These calculated values have been blurred a little, so none is exact.

In this work, the VBM of GaSe relative to SnS for SnS on GaSe (remark: this method failed a lab check: barrier for holes) at the approximate r²SCAN+rVV10 with HSE06 band edges level is -1.1 eV.
The VBM of BiOBr relative to HfSe₃ for the 2D heterostructure HfSe₃/BiOBr (remark: this method failed a lab check: barrier for holes), according to approximate r²SCAN+rVV10 with HSE06 band edges, is about -2.6 eV.
[approximate r²SCAN+rVV10 with HSE06 band edges] The VBM of ZrS₂ relative to Bi₂Te₃ for Bi2Te3 on ZrS2 (remark: this method failed a lab check: barrier for holes) is -1.2 eV.
Our approximate r²SCAN+rVV10 with HSE06 band edges estimate of the VBM of MoTe₂ relative to Cu₂WS₄ for Cu2WS4 on MoTe2 (remark: this method failed a lab check: barrier for holes) is 1.2 eV.
The approximate r²SCAN+rVV10 with HSE06 band edges result for the VBM of Mo₀.₇₅W₀.₂₅Te₂ relative to PtTeSe of the 2D heterostructure PtTeSe/Mo₀.₇₅W₀.₂₅Te₂ (remark: this method failed a lab check: barrier for holes) is about 0.82 eV.
With approximate r²SCAN+rVV10 with HSE06 band edges, the VBM of WSeTe relative to BiClTe for the 2D heterostructure BiClTe/WSeTe (remark: this method failed a lab check: barrier for holes) is about 1.08 eV.
The value we adopt for the approximate r²SCAN+rVV10 with HSE06 band edges VBM of Mo₀.₂₅W₀.₇₅Se₂ relative to PtSSe of the 2D heterostructure PtSSe/Mo₀.₂₅W₀.₇₅Se₂ (remark: this method failed a lab check: barrier for holes) is about 0.87 eV.
Evaluating the VBM of HfSe₂ relative to MoS₂ for the 2D heterostructure MoS₂/HfSe₂ (remark: this method failed a lab check: barrier for holes) with approximate r²SCAN+rVV10 with HSE06 band edges gives 0.4 eV.
When the 2D heterostructure InSe/HgI₂ (remark: this method failed a lab check: barrier for holes) is treated with approximate r²SCAN+rVV10 with HSE06 band edges, the VBM of HgI₂ relative to InSe is 0.23 eV.
